monoclinic CaCl6Zn2 (C2/m, no. 12) by ML-r2SCAN+rVV10 => electron effective mass m* 0.50 m0
Na2Mg3PuO6 (C2/m) by ML-r2SCAN => electron effective mass m* 16.3 m0
monoclinic Ca2La4Mn2O17Si3 (P2_1, no. 4) by ML-r2SCAN+U => electron effective mass m* 6.5 m0
KLaSi(CN2)4 (I-4) by ML-r2SCAN => electron effective mass m* 5.8 m0
rhombohedral Co2Ge3Te3 (R-3, no. 148) by ML-r2SCAN+rVV10 => electron effective mass m* 1.26 m0
Li2Mo2O7 (P-1) by ML-r2SCAN => electron effective mass m* 10.0 m0
Cs2B2S3O13 (P21/c) by ML-r2SCAN, without spin-orbit coupling, over all directions => electron effective mass m* 0.58 m0
trigonal Au2ISb3Sr6 (P-3m1, no. 164) by ML-r2SCAN => electron effective mass m* 0.42 m0
rhombohedral Eu3Ga6I20S2Sr2 (R3, no. 146) by ML-r2SCAN+rVV10 => electron effective mass m* 0.76 m0
monoclinic MnMo3O13Pb4 (Cm, no. 8) by ML-r2SCAN+U => electron effective mass m* 2.33 m0
monoclinic C12H10O2Se2 (P2_1/c, no. 14) by ML-r2SCAN+rVV10 => electron effective mass m* 3.3 m0
monoclinic Cl2I2La2O (P2_1/m, no. 11) by ML-r2SCAN => electron effective mass m* 6.4 m0
orthorhombic Cl4HgLi2 (Cmmm, no. 65) by ML-r2SCAN+rVV10 => electron effective mass m* 0.53 m0
triclinic Mn3O12Ti5 (P1, no. 1) by ML-r2SCAN+U => electron effective mass m* 7.8 m0
monoclinic O5PbS (C2/c, no. 15) by ML-r2SCAN => electron effective mass m* 0.68 m0
tetragonal Br2CsH4N (I4_1/amd, no. 141) by ML-r2SCAN => electron effective mass m* 0.38 m0
tetragonal AlBa2FO9SiSr4 (I-4, no. 82) by ML-r2SCAN => electron effective mass m* 0.54 m0
monoclinic Cl6GdIn (C2, no. 5) by ML-r2SCAN+rVV10 => electron effective mass m* 5.1 m0
Ba2Ce2Cu2Te3Se3 (C2/c) by ML-r2SCAN => electron effective mass m* 1.55 m0
orthorhombic CaCs2O7Ta2 (Pnma, no. 62) by ML-r2SCAN => electron effective mass m* 0.59 m0
tetragonal sodium copper trifluoride (I4/mcm, no. 140) by ML-r2SCAN => electron effective mass m* 3.8 m0
monoclinic cesium ditungstate (C2/m, no. 12) by ML-r2SCAN+rVV10 => electron effective mass m* 3.0 m0
Ti4Ag8Te9Se3 (C2/m) by ML-r2SCAN => electron effective mass m* 2.37 m0
triclinic Ca6Cs3GeH11 (P-1, no. 2) by ML-r2SCAN => electron effective mass m* 0.82 m0
orthorhombic AsNaS4Sr (Ama2, no. 40) by ML-r2SCAN => electron effective mass m* 0.76 m0
Zn3CrO6 (P1) by ML-r2SCAN+U => electron effective mass m* 5.6 m0
rhombohedral MnS6Y2Zr (R3, no. 146) by ML-r2SCAN => electron effective mass m* 2.27 m0
triclinic Ca4Cl2IrO12Os (P1, no. 1) by ML-r2SCAN => electron effective mass m* 6.5 m0
tetragonal AgIn2RbS4 (I-4, no. 82) by ML-r2SCAN => electron effective mass m* 0.238 m0
tetragonal AlCdH7Rb2 (I-4m2, no. 119) by ML-r2SCAN => electron effective mass m* 0.53 m0
monoclinic CsO2Tb (Pm, no. 6) by ML-r2SCAN => electron effective mass m* 0.54 m0
monoclinic AgFO3Y2 (P2_1/m, no. 11) by ML-r2SCAN+rVV10 => electron effective mass m* 0.84 m0